amorphous As51Te49
functional: an ML model of a learned potential
specific mass: 5.33 g/cc